Surrogate-model predictions

Calculations on zinc on the gallium site beside a S_Sb substitution in cubic GaSb with ML-predicted HSE06 yield a neutral complex dissociation energy of 1.27 eV.
Calculations on substitutional Al on the Ge sublattice paired with Zr substituting for Ge in rutile GeO2 with ML-HSE06 yield a binding energy when E_F lies at mid-gap of 0.03 eV.
With ML-HSE06, we obtain for a single Ag atom replacing Ti and a single Cr interstitial on neighbouring sites in rutile TiO2 a pair binding energy (Ag_Ti(-3) + Cr_i(+1) → Ag_Ti–Cr_i(-2)) of 0.55 eV.
With surrogate HSE06, we obtain for La on Hf's site next to interstitial Co in monoclinic HfO2 (space group P21/c) an energy released by the reaction La_Hf(-1) + Co_i(-1) → La_Hf–Co_i(-2) of 0.19 eV.
With estimated HSE06, we obtain for one Ga atom in place of a host Al atom and a single Li interstitial on neighbouring sites in wurtzite AlN a binding energy at E_F = mid-gap of 0.08 eV.
With estimated HSE06, we obtain for Sn in place of one Zn atom next to a Ta atom occupying a Ga site in InGaZnO4 (space group P2/m) (an ordered alloy) a binding energy for all-neutral constituents of -0.24 eV.
With ML-predicted HSE06, we obtain for Nb on Hf's site next to interstitial F in hafnon (HfSiO4) a fixed-charge binding energy (q = +2) of -0.45 eV.
Calculations on a single Ta atom replacing In and W occupying one Ga site side by side in In0.5Ga0.5As, with In and Ga in alternate (001) planes (the real alloy is mostly random) with ML-predicted HSE06 yield a binding energy in the neutral charge state of 0.16 eV.
Calculations on a nearest-neighbor pair of a Co_i interstitial and Pd replacing a Si atom in silicon with ML-estimated HSE06 yield a binding energy of the +1 complex of 0.6 eV.
Calculations on P substituting for O next to a V_O vacancy in monoclinic Ga2O3 with surrogate HSE06 yield a binding energy (positive if they attract) (between neutral defects) of 0.63 eV.
With ML-HSE06, we obtain for a complex of a lithium interstitial and an oxygen atom at an interstitial site in diamond-cubic Ge a binding energy (positive if they attract) (Li_i(+1) + O_i(0) → Li_i–O_i(+1)) of 0.38 eV.
With ML-estimated HSE06, we obtain for one Ba atom in place of a host W atom paired with the Lu-on-W substitution at nearest-neighbour distance in bulk 2H-WS2 a binding energy (positive if they attract) (Ba_W(-2) + Lu_W(-1) → Ba_W–Lu_W(-3)) of -0.57 eV.
Calculations on a single Ti atom replacing Ga next to Te occupying one P site in zinc-blende GaP with ML-estimated HSE06 yield a binding energy (Fermi level at the valence band's top) of -0.25 eV.
With ML-predicted HSE06, we obtain for the Fe_Zn-P_O complex in wurtzite ZnO a E_B (neutral) of 1.56 eV.
Calculations on the B_C-Cu_C pair in 4H-SiC (space group P63mc) with ML-estimated HSE06 yield a binding energy (attraction positive) for B_C(-1) + Cu_C(0) → B_C–Cu_C(-1) of 0.64 eV.
Calculations on the As_Zr-Lu_Hf pair in Hf0.5Zr0.5O2 in hafnia's polar orthorhombic form, with Hf and Zr in alternate (001) planes with estimated HSE06 yield a Fermi-level-dependent binding energy at the conduction band's bottom of -0.2 eV.